MgBe2N2 (0001) (P-3m1) on SiO2 (101) (P41212) | ML-r2SCAN+rVV10 with HSE06 band edges | VBO (MgBe2N2 − SiO2) 2.78 eV
CdS (11-20) (P63mc) on AlGaAs2 (112) (P-4m2) [zincblende (110)] | ML-r2SCAN+rVV10 with HSE06 band edges | VBO (CdS − AlGaAs2) -1.29 eV